Surrogate-model predictions for real and hypothetical materials.

ML-r²SCAN run on ordered Hf₀.₅Ti₀.₅O₂ (space group I4₁/amd) finished: ε_elec from r2SCAN = 4.70
ML-PBE0 run on Fr2ZrTeO6 (space group R3) finished: high-frequency dielectric constant = 3.27
ML-HSE06 run on Ba₇SrLa₂Al₁₄O₃₂ (space group Imm2) finished: high-frequency dielectric constant = 2.93
ML-r²SCAN run on Mo₃O₂S₄ (space group Cm) finished: high-frequency dielectric constant = 9.9
ML-HSE06 run on ZnPdTi₂F₆ (space group Fm3̄m) finished: high-frequency dielectric constant = 4.71
ML-HSE06 run on C₁₂H₁₆N₂OS (space group C2/c) finished: high-frequency dielectric constant = 2.81
ML-HSE06 run on Tl₃SbTe₃ (space group P2₁/m) finished: high-frequency dielectric constant = 19.5
ML-r2SCAN and r2SCAN+rVV10 run on KY(CN₂)₂ (space group Pbcn) finished: high-frequency dielectric constant = 3.27
ML-r2SCAN and PBEsol+U run on La9Y3Sb3PO12 (space group C2/m) finished: high-frequency dielectric constant = 8.8
ML-HSE06 run on BeSnAsP (space group Cc) finished: high-frequency dielectric constant = 10.1
ML-HSE06 run on Ba3InTe4F (space group Cm) finished: high-frequency dielectric constant = 5.74
ML-r2SCAN and r2SCAN+rVV10 run on YPS₄ (space group P1̄) finished: high-frequency dielectric constant = 4.90
ML-r²SCAN run on C₁₀H₁₂N₄O (space group P2/c) finished: ε_elec from r2SCAN = 2.90
ML-HSE06 run on Te₂S (space group P1) finished: high-frequency dielectric constant = 14.2
ML-HSE06 run on YSc₆RhO₁₂ (space group R3̄) finished: high-frequency dielectric constant = 4.17
ML-r2SCAN and r2SCAN+rVV10 run on CsKPtS2 (space group Imm2) finished: high-frequency dielectric constant = 5.10
ML-HSE06 run on FeCr(NbO₄)₂ (space group P2₁/m) finished: high-frequency dielectric constant = 5.25
ML-HSE06 run on K2CuVS4 (space group Fddd) finished: high-frequency dielectric constant = 4.44
ML-r2SCAN and r2SCAN+rVV10 run on Ca₅SnSe₆ (space group C2/m) finished: high-frequency dielectric constant = 6.05
ML-r2SCAN and r2SCAN+rVV10 run on NaSrAs (space group P6̄2m) finished: high-frequency dielectric constant = 7.36
ML-r²SCAN run on RbCeTeSe (space group R3m) finished: ε_elec from r2SCAN = 5.27
ML-HSE06 run on Y6BO6N3 (space group Cmcm) finished: high-frequency dielectric constant = 4.36
ML-r²SCAN run on AgBe₂GaTe₄ (space group R3̄) finished: high-frequency dielectric constant = 8.2
ML-r2SCAN and r2SCAN+rVV10 run on IrAsTe (space group I4₁/a) finished: high-frequency dielectric constant = 17.7